A fitted model's guesses (not calculations):

We ran ML-r²SCAN+U on W(AsO4)F [C2/c] (T = 300 K) and found that its lattice contribution to thermal conductivity in the isotopically pure limit is 2.14 W/(m·K). When Tl2YUSe4 [P2/m] is calculated with ML-r2SCAN, the isotopically pure average lattice thermal conductivity at 300 K (r2SCAN, BTE) is 1.07 W/(m·K). We ran ML-r2SCAN on Zn4HgCd4S9 [P3m1] (temperature: 300) and found that its isotopically pure average lattice thermal conductivity at 300 K (r2SCAN, BTE) is 3.5 W/(m·K). When Sr2CaH3I3 [P4/nmm] (T = 300 K) is calculated with ML-r²SCAN+rVV10, the lattice contribution to thermal conductivity in the isotopically pure limit is 1.86 W/(m·K). We ran ML-r2SCAN on C6H6ONBr [P2_1] and found that its isotopically pure average lattice thermal conductivity at 300 K (r2SCAN, BTE) is 1.40 W/(m·K). When Sm2Mn3Sb4S12 [P-1] (T = 300 K) is calculated with ML-r2SCAN, the lattice contribution to thermal conductivity in the isotopically pure limit is 0.95 W/(m·K). We ran ML-r²SCAN+rVV10 on Ra3BiO3Cl3 [Pnma] (T = 300 K) and found that its lattice contribution to thermal conductivity in the isotopically pure limit is 0.95 W/(m·K). When RbTlPdCl4 [Pmmm] (T = 300 K) is calculated with ML-r²SCAN+rVV10, the lattice contribution to thermal conductivity in the isotopically pure limit is 0.46 W/(m·K).